## Si3Ge(112) [diamond structure (110)]/SrMoO4(001) interface
ML-r2SCAN+rVV10 results
remark: this method failed a lab check
work of separation: 1.07 J/m²

## Au(111)/Gd2BiO2(103) interface, fit 2
ML-r2SCAN+rVV10 results
remark: this method failed a lab check
work of separation: 1.42 J/m²